{"compound": "K4TaNb3O8F8", "space_group": "P2/c", "system": "absolute temperature 300 K", "method": "ML-DFT-r2SCAN", "isotopically pure lattice thermal conductivity [W/(m K)]": 1.29}
{"compound": "Te2C4S2F13", "space_group": "P1", "system": "absolute temperature 300 K", "method": "ML-r²SCAN+rVV10", "isotopically pure lattice thermal conductivity [W/(m K)]": 0.80}
{"compound": "Ca3AlSb3", "space_group": "Pnma", "system": "absolute temperature 300 K", "method": "ML-DFT-r2SCAN", "isotopically pure lattice thermal conductivity [W/(m K)]": 1.71}
{"compound": "PdSiF6", "space_group": "R-3", "system": "absolute temperature 300 K", "method": "ML-DFT-r2SCAN", "isotopically pure lattice thermal conductivity [W/(m K)]": 8.4}
{"compound": "YBO3", "space_group": "C2/c", "system": "temperature: 300", "method": "ML-DFT-r2SCAN", "mean lattice thermal conductivity with one isotope of each element at 300 K by the Boltzmann equation in r2SCAN [W/(m K)]": 7.4}
{"compound": "In4Se3S3", "space_group": "P3m1", "system": "temperature: 300", "method": "ML-DFT-r2SCAN", "mean lattice thermal conductivity with one isotope of each element at 300 K by the Boltzmann equation in r2SCAN [W/(m K)]": 2.42}
{"compound": "Ba2MgGe2O7", "space_group": "P-421m", "method": "ML-DFT-r2SCAN", "mean lattice thermal conductivity with one isotope of each element at 300 K by the Boltzmann equation in r2SCAN [W/(m K)]": 2.76}
{"compound": "Sr3Ga3TaZr2O14", "space_group": "P321", "system": "absolute temperature 300 K", "method": "ML-DFT-r2SCAN", "isotopically pure lattice thermal conductivity [W/(m K)]": 1.59}
{"compound": "Rb2MnC5", "space_group": "P4/mmm", "system": "at 300 K", "method": "ML-DFT-r2SCAN", "isotopically pure lattice thermal conductivity [W/(m K)]": 5.0}
{"compound": "La3InO6", "space_group": "R-3", "method": "ML-DFT-r2SCAN", "mean lattice thermal conductivity with one isotope of each element at 300 K by the Boltzmann equation in r2SCAN [W/(m K)]": 6.6}
{"compound": "Cs2PbS3", "space_group": "C2/m", "method": "ML-r²SCAN+rVV10", "mean lattice thermal conductivity with one isotope of each element at 300 K by the Boltzmann equation in r2SCAN [W/(m K)]": 0.41}
{"compound": "LiAl2O3F", "space_group": "R-3m", "system": "absolute temperature 300 K", "method": "ML-DFT-r2SCAN", "isotopically pure lattice thermal conductivity [W/(m K)]": 16.3}
{"compound": "K6MgP2Br6Cl6", "space_group": "Fm-3m", "system": "at 300 K", "method": "ML-r²SCAN+rVV10", "isotopically pure lattice thermal conductivity [W/(m K)]": 0.46}
{"compound": "Y2TeO6", "space_group": "P212121", "system": "absolute temperature 300 K", "method": "ML-DFT-r2SCAN", "isotopically pure lattice thermal conductivity [W/(m K)]": 4.7}
{"compound": "Lu2TeO6", "space_group": "P42/mnm", "method": "ML-DFT-r2SCAN", "mean lattice thermal conductivity with one isotope of each element at 300 K by the Boltzmann equation in r2SCAN [W/(m K)]": 14.1}
{"compound": "Na2LiGaAs2", "space_group": "Cmce", "system": "temperature: 300", "method": "ML-DFT-r2SCAN", "mean lattice thermal conductivity with one isotope of each element at 300 K by the Boltzmann equation in r2SCAN [W/(m K)]": 2.29}